Machine-learning estimates, not calculations

According to ML-HSE06, the Ag_Zn-Cu_i complex in zinc-blende ZnS (remark: shallow levels aren't counted) has a 0/-2 level relative to the VBM of 3.35 eV.
At the surrogate r2SCAN level, the +3 state of the Br_O–V_O complex in hexagonal La2O3 shows a rate-limiting migration barrier of 1.69 eV.
At the surrogate HSE06 level, substitutional Sn on the Si site in the first coordination shell of the P_Si substitutional defect in β-Si3N4 (remark: shallow levels aren't counted) shows a transition level above valence band (-3/-5) of 5.63 eV.
According to estimated HSE06, the first-neighbour pair formed by the Sn-on-C substitution and a single P atom replacing C in 4H-SiC has a binding energy (positive if they attract) (P_C(+1) + Sn_C(0) → P_C–Sn_C(+1)) of -0.23 eV.
At the ML-predicted r²SCAN level, diffusion of interstitial vanadium in tetragonal zirconia [P4_2/nmc] (q=+5) shows a migration barrier of 2.43 eV.
According to ML-estimated HSE06, phosphorus substituting for hafnium paired with a Ti_Hf substitution in monoclinic HfO2 [P21/c] (remark: shallow levels aren't counted) has a +1/0 transition level relative to the CBM (downward) of 2.11 eV.
According to ML-HSE06, Cd on Al's site next to Ge on Al's site in wurtzite AlN [P63mc] has a binding energy (attraction positive) for Cd_Al(-1) + Ge_Al(-1) → Cd_Al–Ge_Al(-2) of -0.19 eV.
At the ML-estimated HSE06 level, interstitial platinum diffusion in Al2O3 [R-3c] (corundum, charge +1) shows a migration barrier of 1.74 eV.
At the surrogate HSE06 level, the nearest-neighbour configuration of Te occupying one O site and La substituting for Sn in rutile SnO2 [P42/mnm] (remark: shallow levels aren't counted) shows a +3/+1 level relative to the VBM of 1.17 eV.
At the estimated r2SCAN level, Na_In + V_In complex with charge -5 in zinc-blende InP shows a rate-limiting migration barrier of 1.68 eV.
According to ML-HSE06, the Be interstitial immediately neighbouring the Si_Ga substitutional defect in wurtzite GaN has a binding energy evaluated at mid-gap of -0.97 eV.
At the ML-predicted HSE06 level, the B-on-Mg substitution adjacent to the Se-on-O substitution in rock-salt MgO (remark: shallow levels aren't counted) shows a transition level above valence band (+1/0) of 5.71 eV.